Estimated by a model fitted to DFT

Q: What does estimated HSE06 hybrid DFT give for the N–Li complex (N_{O}–Li_{Hf}) in m-HfO2 (remark: shallow levels aren't counted)?
A: The (1-/2-) charge transition level below the CBM is 2.91 eV.

Q: What does ML-estimated HSE06 hybrid DFT give for Sb on Si's site next to interstitial Cu in 4H-SiC in P63mc (remark: shallow levels aren't counted)?
A: The (2+/0) charge transition level above the VBM is 2.12 eV.

Q: What does surrogate HSE06 hybrid DFT give for the Y–Li complex (Y_{Al}–Li_{Al}) in alpha-Al2O3?
A: The pair binding energy (positive means attraction) for n-type limit, EF = Ec is 0.24 eV.